However they are worded, all statements below give machine-learned estimates of the named method's results, not calculations or measurements. Some random noise has been added.

Q: What is the surrogate HSE06 binding energy (positive if they attract) (between neutral defects) for a nearest-neighbor Be_Si–Nb_i pair in Si (elemental silicon)? A: 2.44 eV.
Within surrogate HSE06, the binding energy of the complex for neutral defects (positive means attraction) for an O<sub>i</sub>-C<sub>i</sub> pair in 4H-silicon carbide comes to 1.9 eV.
Surrogate r2SCAN puts the relaxed separation energy per unit area for molybdenum(110) on calcium oxide (110) with S at a coverage of 3/4 ML trapped beneath the film (remark: not checked against measurements) at 0.4 J m-2.
Checked the surrogate HSE06 binding energy (neutral pair from neutral constituents, positive = bound) for B on Ce's site next to interstitial Cu in ceria (CeO2) (Fm-3m) and got 3.1 eV.
Within the surrogate HSE06 approximation, the attachment energy (one extra neutral interstitial joining a neutral cluster, positive if bound) for Fe at an interstitial site added to a single Zn4V defect in elemental silicon takes the value 2.15 eV.
Checked the surrogate r2SCAN best-site segregation energy for an interstitial N atom located at the silicon(001)/amorphous Si$_x$Ge$_{1-x}$O$_2$ (x = 0.7) boundary (remark: an idealized interface; a learned potential made the glass) and got about -3.6 eV.
